Estimates, from a fitted model

Columns: ML-estimated total thermal conductivity [W/(m K)]; ML-estimated Debye temperature θ_D [K]; ML-estimated average atomic volume [Å³ per atom]
Ca4ErB2.9N0.1O10 = 2.3, 500, 12.4